Approximate values from a learned model for known or invented materials:

ML-r²SCAN run on Hf4Zn3Ga (R-3m) finished: elastic stiffness C33 = 225 GPa
ML-r2SCAN+rVV10 and r2SCAN run on Y3AgHSe7 (P63) finished: elastic stiffness C33 = 80 GPa
ML-r2SCAN+rVV10 run on K2Cu2S5 (Cmcm) finished: elastic stiffness C33 = 48 GPa
ML-r²SCAN run on InZrTe (P4/nmm) finished: elastic stiffness C33 = 146 GPa